ML-r2SCAN+rVV10 gives amorphous Hf75Nb13Zr6Mo6 oxide (remark: a learned potential made the glass) a modulus of elasticity in tension of 133 GPa.
ML-r2SCAN+rVV10 predicts that Ge28Si4S68 glass (remark: a learned potential made the glass) has a modulus of elasticity in tension of 13.7 GPa.
ML-r²SCAN predicts that Fe79Ni5B16 glass (remark: a learned potential made the glass; the modulus is about 15% above a fully relaxed glass's) has a modulus of elasticity in tension of 164 GPa.
ML-r2SCAN+rVV10 predicts that Sb2Te62Se36 glass (remark: a learned potential made the glass) has a modulus of elasticity in tension of 17.6 GPa.
ML-r2SCAN+rVV10 predicts that 76HfO2·24PbO glass (remark: a learned potential made the glass) has a modulus of elasticity in tension of 100 GPa.
ML-r2SCAN+rVV10 gives amorphous Zn82Ba10Al8 oxide (remark: a learned potential made the glass) a modulus of elasticity in tension of 78 GPa.
ML-r2SCAN+rVV10 predicts that Si0.35Al0.27Zr0.24B0.14O0.935N0.573 glass (remark: a learned potential made the glass) has a modulus of elasticity in tension of 134 GPa.
ML-r2SCAN+rVV10 gives amorphous Y69Si16Zr9Fe6 oxide (remark: a learned potential made the glass) a modulus of elasticity in tension of 109 GPa.
ML-r2SCAN+rVV10 predicts that amorphous Y50Ge27La23 oxynitride with 32% N (remark: a learned potential made the glass) has a modulus of elasticity in tension of 95 GPa.
ML-r2SCAN+rVV10 gives 84Li2O·16Y2O3 glass (remark: a learned potential made the glass) a modulus of elasticity in tension of 79 GPa.
ML-r2SCAN+rVV10 gives 38.3B2O3·35.7Al2O3·26.1ZrO2 glass (remark: a learned potential made the glass) a modulus of elasticity in tension of 97 GPa.
ML-r2SCAN+rVV10 gives Mo66Al23Zr11 glass (ρ = 2.239 g/cm³) (remark: a learned potential made the glass) a modulus of elasticity in tension of 158 GPa.
ML-r2SCAN+rVV10 predicts that amorphous Ti45Zr23Al21Hf11 oxide (remark: a learned potential made the glass) has a modulus of elasticity in tension of 137 GPa.
ML-r2SCAN+rVV10 predicts that 38.9La2O3·37.5TiO2·23.6GeO2 glass (remark: a learned potential made the glass) has a modulus of elasticity in tension of 86 GPa.
ML-r²SCAN predicts that W48Ir46Au6 glass (remark: a learned potential made the glass; the modulus is about 15% above a fully relaxed glass's) has a modulus of elasticity in tension of 208 GPa.
ML-r2SCAN+rVV10 gives 49MgO·40SiO2·11BaO glass (remark: a learned potential made the glass) a modulus of elasticity in tension of 86 GPa.
ML-r2SCAN+rVV10 predicts that 41.8Ga2O3·41.1ZnO·17GeO2 glass (remark: a learned potential made the glass) has a modulus of elasticity in tension of 99 GPa.
ML-r2SCAN+rVV10 predicts that amorphous Si64Ti15P14Co7 oxide (remark: a learned potential made the glass) has a modulus of elasticity in tension of 61 GPa.
ML-r2SCAN+rVV10 gives 92.5ZnO·7.5Al2O3 glass (remark: a learned potential made the glass) a modulus of elasticity in tension of 91 GPa.
ML-r2SCAN+rVV10 gives Al63B7H30 glass (ρ = 2.886 g/cm³) (remark: a learned potential made the glass) a modulus of elasticity in tension of 178 GPa.
ML-r2SCAN+rVV10 gives Si0.68Y0.32O1.183N0.438 glass (remark: a learned potential made the glass) a modulus of elasticity in tension of 112 GPa.
ML-r2SCAN+rVV10 gives 64Ta2O5·22La2O3·14Nb2O5 glass (remark: a learned potential made the glass) a modulus of elasticity in tension of 83 GPa.
ML-r2SCAN+rVV10 gives amorphous Al79Ti21 oxide (remark: a learned potential made the glass) a modulus of elasticity in tension of 156 GPa.
ML-r2SCAN+rVV10 predicts that Ge10P16Te67S7 glass (remark: a learned potential made the glass) has a modulus of elasticity in tension of 20.2 GPa.